Machine-learning estimates, not calculations

compound; space group; case; method; remark; result
monoclinic hafnium dioxide; -; complex of substitutional Zr on the Hf site and substitutional P on the Hf site (Zr_Hf–P_Hf); ML-DFT-HSE06; shallow levels aren't counted; (−/+) thermodynamic transition level above the valence band edge 4.04 eV
WSe2; P63/mmc; Be migration by the interstitial mechanism, bulk 2H, charge +2; ML-predicted DFT-r2SCAN; -; migration barrier 0.74 eV
beta-gallia; C2/m; complex of an interstitial C atom and substitutional Li on the Ga site (Cᵢ–Li_Ga); surrogate DFT-HSE06; -; complex binding energy (Li_Ga⁻ + Cᵢ²⁺ ⇌ (Li_Ga–Cᵢ)⁺, > 0 is attractive) 2.65 eV
GaAs; F-43m; O migration by the interstitial mechanism, zinc-blende, charge 0; ML-estimated DFT-r2SCAN; -; migration barrier 1.91 eV
wurtzite gallium(III) nitride; -; complex of an interstitial Cr atom and substitutional Sn on the Ga site (Crᵢ–Sn_Ga); surrogate DFT-HSE06; shallow levels aren't counted; (3+/4+) thermodynamic transition level above the valence band edge 0.07 eV
3C-SiC; F-43m; Ag on C's site next to Pt on C's site; ML-estimated DFT-HSE06; shallow levels aren't counted; (2+/3+) thermodynamic transition level below the conduction band edge 1.97 eV
cuprite dicopper oxide; -; complex of substitutional In on the Cu site and substitutional Ge on the Cu site (In_Cu–Ge_Cu); surrogate DFT-HSE06; -; complex binding energy (Fermi level at the conduction band minimum, > 0 is attractive) 0.12 eV
α-quartz silicon dioxide; -; complex of the Si vacancy and substitutional C on the O site (V_Si–C_O); ML-DFT-HSE06; -; complex binding energy (Fermi level in the middle of the gap, > 0 is attractive) 6.77 eV
beta-trisilicon tetranitride; P6₃/m; complex of substitutional Sr on the Si site and substitutional P on the N site (Sr_Si–P_N); ML-DFT-HSE06; -; complex binding energy (neutral pair from neutral constituents, > 0 is attractive) 2.38 eV
monoclinic ZrO2; P21/c; Sn on Zr's site next to interstitial H; ML-estimated DFT-HSE06; -; complex binding energy (neutral pair from neutral constituents, > 0 is attractive) 1.03 eV
α-aluminium oxide; -; complex of substitutional Nb on the Al site and substitutional As on the O site (Nb_Al–As_O); estimated DFT-HSE06; -; complex binding energy (As_O²⁺ + Nb_Al²⁺ ⇌ (As_O–Nb_Al)⁴⁺, > 0 is attractive) -0.7 eV
SnO2; P42/mnm; Mo migration by the interstitial mechanism, rutile, charge +4; ML-predicted DFT-r2SCAN; -; migration barrier 1.44 eV